compound & space group & case & functional & heat of solution from its element [eV] \\
\hline
C & P63/mmc, No. 194 & dilute Cu dopant & ML-r²SCAN+rVV10 & 6.87 \\